Task: estimate the ML-r2SCAN+rVV10 result for H4BTe4 (I-42m).
Answer: predicted band gap 0.00 eV

Task: estimate the ML-r2SCANh result for Hf2(MoN2)F6 (Cmmm, orthorhombic).
Answer: predicted band gap 1.46 eV

Q: What does ML-DFT-r2SCAN give for Sr2Ge3O8 (P2_1/c, monoclinic)?
A: The predicted band gap is 3.87 eV.

Task: estimate the ML-DFT-r2SCAN result for Tb3NbO7 (C222_1, orthorhombic) (remark: 4f levels left out).
Answer: predicted band gap 3.33 eV

Task: estimate the ML-DFT-r2SCAN result for Zr3WMn8 (P3m1, trigonal).
Answer: predicted band gap 0.00 eV

Task: estimate the ML-DFT-r2SCAN result for Y8Sn8As4Pt (P4mm, tetragonal).
Answer: predicted band gap 0.00 eV

Task: estimate the ML-DFT-r2SCAN result for Ba6Au2Zn (P-31m, trigonal).
Answer: predicted band gap 0.00 eV

Task: estimate the ML-DFT-r2SCAN result for ZrTiNi9Mo (P4/mmm, tetragonal).
Answer: predicted band gap 0.00 eV

Q: What does ML-DFT-r2SCAN give for Ta33Zn7 (P21/m)?
A: The predicted band gap is 0.00 eV.

Task: estimate the ML-DFT-r2SCAN result for Ho2Hg3Pb3 (Pmmm, orthorhombic) (remark: 4f levels left out).
Answer: predicted band gap 0.00 eV

Q: What does ML-DFT-r2SCAN give for Ho5AsS4 (Immm, orthorhombic) (remark: 4f levels left out)?
A: The predicted band gap is 0.00 eV.

Task: estimate the ML-DFT-r2SCAN result for Ca7Sc8AlRu4 (R-3m, rhombohedral).
Answer: predicted band gap 0.00 eV

Task: estimate the ML-r2SCAN+rVV10 result for K3Cr2P3S12 (P2_1/c, monoclinic).
Answer: predicted band gap 1.94 eV

Task: estimate the ML-DFT-r2SCAN result for Ti3Mn3Re12B3Ru (Cmmm, orthorhombic).
Answer: predicted band gap 0.00 eV

Q: What does ML-r2SCAN+rVV10 give for EuGeAg (P-3m1, trigonal)?
A: The predicted band gap is 0.00 eV.

Task: estimate the ML-DFT-r2SCAN result for Er2Nb3Ge4 (P3, trigonal) (remark: 4f levels left out).
Answer: predicted band gap 0.00 eV

Task: estimate the ML-r2SCAN+rVV10 result for Ba3TeSe6S5 (P2_1, monoclinic).
Answer: predicted band gap 1.30 eV

Q: What does ML-r2SCAN+rVV10 give for Y2SiP2 (Pmmn)?
A: The predicted band gap is 0.00 eV.

Task: estimate the ML-r2SCAN+rVV10 result for MnCN2 (I-4m2, tetragonal).
Answer: predicted band gap 1.66 eV

Task: estimate the ML-DFT-r2SCAN result for KNa3H4 (C2/m, monoclinic).
Answer: predicted band gap 4.03 eV

Task: estimate the ML-DFT-r2SCAN result for MoRh3Al2 (P4/mmm, tetragonal).
Answer: predicted band gap 0.00 eV

Q: What does ML-DFT-r2SCAN give for RbSrRhH6 (F-43m, cubic)?
A: The predicted band gap is 3.32 eV.

Task: estimate the ML-DFT-r2SCAN result for Ca2MoO4 (Fd-3m, cubic).
Answer: predicted band gap 1.22 eV

Q: What does ML-r2SCAN+rVV10 give for InCrTe3 (P2_1/m, monoclinic)?
A: The predicted band gap is 0.00 eV.